Calculated results with some random noise added

{"compound": "polar orthorhombic HfO2", "system": "La_Hf substitutional defect directly beside N occupying one O site", "method": "approximate HSE06", "association energy for La_Hf(-1) + N_O(+1) → La_Hf–N_O(0) [eV]": 0.56}